ML-r²SCAN predicts that the interface between W$_{3}$Lu and a-SiO$_{2}$ (remark: a learned potential made the glass) has an unrelaxed W$_{sep}$ of 2.53 J/m². ML-r²SCAN gives crystalline Ga3W on amorphous HfSiO4 with 4.5 O/nm² between them (remark: a learned potential made the glass) an unrelaxed W$_{sep}$ of 1.26 J/m². ML-r²SCAN gives Fe3Mg on amorphous Al2O3 (remark: a learned potential made the glass) an unrelaxed W$_{sep}$ of 1.80 J/m². ML-r²SCAN gives the interface between crystalline Ti$_{3}$HfC$_{4}$ and a-Al$_{2}$O$_{3}$, with 7 O/nm² at the interface (remark: a learned potential made the glass) an unrelaxed W$_{sep}$ of 2.01 J/m². ML-r²SCAN gives the interface between largely disordered Pt$_{3}$La and a-HfO$_{2}$, with 7 O/nm² at the interface (remark: a learned potential made the glass) an unrelaxed W$_{sep}$ of 3.35 J/m². ML-r²SCAN gives the interface between BePd and a-HfO$_{2}$ (remark: a learned potential made the glass) an unrelaxed W$_{sep}$ of 2.35 J/m². ML-r²SCAN predicts that NaRu on amorphous HfO2 (remark: a learned potential made the glass) has an unrelaxed W$_{sep}$ of 1.75 J/m². ML-r²SCAN gives the interface between Mo$_{3}$Re and a-Al$_{2}$O$_{3}$ (remark: a learned potential made the glass) an unrelaxed W$_{sep}$ of 2.36 J/m². ML-r²SCAN gives the interface between crystalline Zr$_{3}$Mg and a-ZrO$_{2}$ (remark: a learned potential made the glass) an unrelaxed W$_{sep}$ of 3.91 J/m². ML-r²SCAN gives the interface between crystalline Y$_{3}$SiN$_{4}$ and a-Al$_{2}$O$_{3}$ (remark: a learned potential made the glass) an unrelaxed W$_{sep}$ of 2.51 J/m². ML-r²SCAN predicts that the interface between PdW and a-HfSiO$_{4}$ (remark: a learned potential made the glass) has an unrelaxed W$_{sep}$ of 0.79 J/m². ML-r²SCAN predicts that the interface between Ru$_{3}$Lu and a-Al$_{2}$O$_{3}$ (remark: a learned potential made the glass) has an unrelaxed W$_{sep}$ of 2.67 J/m².